Surrogate-model predictions

According to estimated HSE06, the As_O-Y_Hf complex in monoclinic HfO2 has a binding energy of the pair in charge state +4 of 1.47 eV.
According to ML-estimated HSE06, the Li_Zr-Y_Zr complex in monoclinic ZrO2 has a pair binding energy (Li_Zr(-3) + Y_Zr(-1) → Li_Zr–Y_Zr(-4)) of -0.39 eV.